# Output of a DFT surrogate for possibly hypothetical materials (not first-principles results)

Task: estimate the ML-r2SCAN+rVV10 result for monoclinic C8B10O3 (space group P2_1).
Answer: energy of formation -0.71 eV/atom

Q: What does ML-HSE06 hybrid DFT give for monoclinic C6H5N2O6Rb (space group P2_1/c)?
A: The estimated band gap is 3.34 eV.

Task: estimate the ML-r2SCAN+U result for orthorhombic NaMgGePO4 (space group Pnn2).
Answer: energy of formation -2.18 eV/atom

Task: estimate the ML-r2SCAN+rVV10 result for cubic calcium(111)/tetragonal InGaP2(100) [zincblende (110)] (remark: this method failed a lab check).
Answer: work of separation 1.95 J/m²

Q: What does ML-r2SCAN+U give for hexagonal Ti18Ta2O41 (space group P6_3)?
A: The hole mass is 4.5 m_e.

Task: estimate the ML-DD-r2SCANH with spin-orbit coupling result for NaAsS2 (space group R-3).
Answer: estimated band gap 3.25 eV

Task: estimate the ML-HSE06 with spin–orbit coupling result for Si0.71875Ge0.28125/In0.625Ga0.375As0.8125Sb0.1875 on Si0.75Ge0.25(001) (remark: this method failed a lab check).
Answer: electron barrier from the first layer into the second -0.13 eV

Q: What does ML-r2SCAN meta-GGA give for tetragonal Sc3PdFe2 (space group P4/mmm)?
A: The shear modulus is 38.1 GPa.